Learned estimates of DFT results for known or invented materials:

- KBa3BiZn2Ge3O14 (P21): ML-HSE06, on the structure from r2SCAN+U ε∞ 3.2
- Na2Ta2Se3S (P3m1): ML-hybrid DFT (HSE06) estimated energy gap 0.9 eV
- RbYbIn28Sb8As21 (P-43m), arsenic hopping between interstitial positions, path: the easiest: ML-r2SCAN+rVV10 on a learned potential's paths activation energy for migration 0.7 eV
- Pb4SeS3 (R-3): ML-DFT (r2SCAN) electron effective mass m* 0.21 m_0
- SrMn(CO3)2 (C2/c): ML-HSE06, on the structure from r2SCAN+U ε∞ 2.7
- 1L-GaSe in contact with ZrSiTe: ML-r2SCAN+rVV10 unrelaxed work of adhesion 0.2 J m-2
- cubic YB6(110)/cubic PbS(110) junction: ML-r2SCAN+rVV10 (remark: this method failed a lab check) work of separation (WoS) 1.3 J m-2
- intermetallic LuScRh2 (Fm-3m): ML-DFT (r2SCAN) G-modulus 53 GPa